Estimates for ideal, clean interfaces

crystal & method & remark & work of separation [J/m²] \\
\hline
NiS(11$\bar{2}$0) (R3m) on top of GdTaO$_{4}$(001) (P2/c) & ML-estimated r2SCAN+rVV10 & this method failed a lab check: work of separation & 0.6 \\
TiAl(110) (P4/mmm) on top of Rb$_{2}$S(110) (Fm$\bar{3}$m) & ML-estimated r2SCAN+rVV10 & this method failed a lab check: work of separation & 0.68 \\
Ba$_{3}$In$_{2}$O$_{6}$(001) (I4/mmm) on top of BaSnO$_{3}$(110) (Pm$\bar{3}$m) & ML-estimated r2SCAN+rVV10 & - & 0.86 \\
Rh(111) bonded to Al-terminated AlB$_{2}$(0001) & ML-estimated r2SCAN+rVV10 & this method has passed no lab check, and failed one on pairs that react & 5.14 \\